Estimates, from a fitted model

compound | ML-estimated effective mass of electrons [m_e]
Mn2BeS4: 0.94
GeSb (germanium antimonide): 0.199
LaMg3Sb3: 0.55
LiLuS2: 0.51
AgNd5Se8: 0.79
Cd1.45In1.1Ti0.4455Ir0.0045O4: 0.265
PrSiBr7: 1.41
Cd1.392In1.1Cu0.058Sn0.45O4: 0.200
ClAuI4O12: 6.8
MnGa2CuCl10: 15.3
RbAuCl4O12: 11.1
KCdSb: 0.093
CaMg1.95Mn0.05As2 [P-3m1]: 0.55
chalcopyrite MgAs2Ge: 0.098
Si2H6Te (disilyl telluride): 0.80
Tl3GaS3: 0.313